Rough figures, taken from calculations and perturbed at random

At the approximate hybrid DFT (HSE06) level, gallium-site zinc adjacent to gallium-site tin (Zn_Ga–Sn_Ga) in alpha-GaN shows a binding energy Eb for (Sn_Ga-Zn_Ga)⁰ from Sn_Ga¹⁺ + Zn_Ga¹⁻ (positive = bound) of 0.22 eV. At the approximate hybrid DFT (HSE06) level, Mo on In's site next to a vacancy of In in bixbyite In2O3 (Ia-3) shows a binding energy Eb for n-type limit, EF = Ec (positive = bound) of 2.37 eV. At the approximate DFT (r2SCAN) level, migration of the hafnium interstitial in rock-salt MgO (+4 charge state) (remark: 1 of the search's elastic bands or relaxations gave no result, which could hide a lower path; r2SCAN's barrier changed by +1.18 eV from the smaller supercell to the larger, so it may not be converged in the cell's size; In r2SCAN another form that isn't compact lies up to 0.4 eV below the one that the barrier counts from) shows a migration barrier for 3D diffusion of 3.49 eV. At the approximate hybrid DFT (HSE06) level, an aluminum vacancy adjacent to aluminum-site gallium (V_Al–Ga_Al) in α-Al2O3 (R-3c) (remark: Ga_Al–v_Al can rearrange into a lower defect) shows an E(2-/3-) - E_VBM of 1.94 eV. According to approximate hybrid DFT (HSE06), hafnium-site scandium adjacent to hafnium-site lanthanum (Sc_Hf–La_Hf) in o-HfO2 (Pca21) (remark: the host may rearrange around La_Hf–Sc_Hf(+1); the host may rearrange around La_Hf(+1)) has a binding energy Eb for (La_Hf-Sc_Hf)¹⁺ from La_Hf¹⁺ + Sc_Hf⁰ (positive = bound) of 0.99 eV. According to approximate hybrid DFT (HSE06), an oxygen divacancy (V_O–V_O) in ordered Hf0.5Zr0.5O2 (Pc) (an ordered alloy) has an E(1+/0) - E_VBM of 4.24 eV.